Properties predicted by machine learning for real and hypothetical materials (not calculations).

1. interface between BaNi and a-HfSiO4: ML-r2SCAN meta-GGA (remark: a learned potential made the glass) unrelaxed work of separation 2.03 J m-2
2. ScLa on amorphous HfO2: ML-r2SCAN meta-GGA (remark: a learned potential made the glass) unrelaxed work of separation 3.55 J m-2
3. interface between BeSi3 and a-ZrO2, interfacial oxygen 4.5 nm⁻²: ML-r2SCAN meta-GGA (remark: a learned potential made the glass) unrelaxed work of separation 3.41 J m-2
4. crystalline PtZrC2 on amorphous HfSiO4: ML-r2SCAN meta-GGA (remark: a learned potential made the glass) unrelaxed work of separation 1.26 J m-2
5. interface between crystalline Ni3Mg and a-Al2O3: ML-r2SCAN meta-GGA (remark: a learned potential made the glass) unrelaxed work of separation 2.19 J m-2
6. interface between Ti3Pt and a-ZrO2, interfacial oxygen 4.5 nm⁻²: ML-r2SCAN meta-GGA (remark: a learned potential made the glass) unrelaxed work of separation 4.18 J m-2
7. CoTc on amorphous Al2O3: ML-r2SCAN meta-GGA (remark: a learned potential made the glass) unrelaxed work of separation 1.93 J m-2
8. crystalline Pt3W on amorphous Al2O3 with 7 O/nm² between them: ML-r2SCAN meta-GGA (remark: a learned potential made the glass) unrelaxed work of separation 1.91 J m-2
9. interface between Mg3Co and a-HfO2: ML-r2SCAN meta-GGA (remark: a learned potential made the glass) unrelaxed work of separation 1.80 J m-2
10. interface between largely disordered Mg3Mo and a-HfSiO4, interfacial oxygen 7 nm⁻²: ML-r2SCAN meta-GGA (remark: a learned potential made the glass) unrelaxed work of separation 2.30 J m-2
11. Si3Tc on amorphous SiO2: ML-r2SCAN meta-GGA (remark: a learned potential made the glass) unrelaxed work of separation 0.48 J m-2
12. BiMo on amorphous HfO2: ML-r2SCAN meta-GGA (remark: a learned potential made the glass) unrelaxed work of separation 0.22 J m-2
13. interface between Zr3Os and a-SiO2: ML-r2SCAN meta-GGA (remark: a learned potential made the glass) unrelaxed work of separation 2.77 J m-2
14. interface between largely disordered IrCd and a-HfO2: ML-r2SCAN meta-GGA (remark: a learned potential made the glass) unrelaxed work of separation 1.57 J m-2
15. interface between largely disordered AlY and a-Al2O3: ML-r2SCAN meta-GGA (remark: a learned potential made the glass) unrelaxed work of separation 3.24 J m-2
16. interface between ZrSi3 and a-Al2O3: ML-r2SCAN meta-GGA (remark: a learned potential made the glass) unrelaxed work of separation 1.29 J m-2